Machine-learning estimates for materials that may not exist (not first-principles results)

When Rh(OH)2F in P21/m, monoclinic is calculated with ML-r2SCAN and r2SCAN+rVV10, the highest polar LO phonon frequency is 3279 cm^-1.
We ran ML-r2SCAN+rVV10 on MnLa3Bi4 in Im-3m, cubic and found that its magnetic moment is 0.545 μ_B/atom.
When Ag3GeBi3Sb2Te8O3 in P21/c, monoclinic is calculated with ML-r2SCAN+rVV10, the density-of-states mass of conduction electrons is 0.57 mₑ.
We ran ML-r²SCAN on Y5Ge3C in P63/mcm and found that its mean imaginary dielectric constant ε₂ due to interband transitions at wavelengths of 800 to 2500 nm is 20.3.
We ran ML-r2SCAN shifted to the HSE06 gap on Li2CuPbO4 in P2/m, monoclinic and found that its long-wavelength refractive-index anisotropy is 0.207.
When Zr4C2SiGe in P-6m2, hexagonal is calculated with ML-r²SCAN, the reflectivity for light of wavelength 450 nm is 47.5 %.
We ran ML-r2SCAN+U+rVV10 shifted to the HSE06 gap on CaCrGeF6 in P1, triclinic and found that its index of refraction at 589 nm is 1.59.
When CaLaMg4Ir2 in Amm2, orthorhombic is calculated with ML-r²SCAN, the predicted SOC-corrected band gap is 0.00 eV.
When ScTi3Zn4Pt3 in Pm is calculated with ML-r²SCAN, the real part of the dielectric constant at a wavelength of 633 nm is 0.1.
When MnGa2F6 in Imma is calculated with ML-r2SCAN+U, the separation between the lowest conduction band and the next one of the same spin is 0.57 eV.
When Au8RuRh2 in Immm, orthorhombic is calculated with ML-r²SCAN, the spectral width of the indefinite-permittivity range is 0.000 eV.
When Ba6Te3SeS2 in C2/m, monoclinic (at a temperature of 300 K) is calculated with ML-r2SCAN+rVV10, the median velocity of the phonons responsible for heat conduction is 1.73 km/s.
When Ru2SiO6 in P-421m is calculated with ML-r²SCAN, the reflectivity for light of wavelength 633 nm is 34.7 %.
We ran ML-r²SCAN on C22H26Cl2As6Pd in P-1, triclinic and found that its Eg (r2SCAN, no SOC) is 2.15 eV.
We ran ML-r²SCAN on MgCu3Zn2 in P4/mmm, tetragonal and found that its real part of the dielectric constant at a wavelength of 633 nm is -13.2.
When YGeS4 in P-1, triclinic is calculated with ML-r2SCAN and r2SCAN+rVV10, the birefringence Δn is 0.342.